Surrogate-model predictions

With ML-estimated HSE06, we obtain for the $\mathrm{P_{Zr}}$–$\mathrm{Ta_{Zr}}$ center in monoclinic ZrO$_{2}$ (remark: shallow levels aren't counted) a (2−/0) thermodynamic transition level above the valence band edge of 4.74 eV. With ML-estimated HSE06, we obtain for the $\mathrm{Cu_{Hf}}$–$\mathrm{Ta_{Hf}}$ center in monoclinic HfO$_{2}$ (remark: shallow levels aren't counted) a (3−/2−) thermodynamic transition level above the valence band edge of 5.25 eV.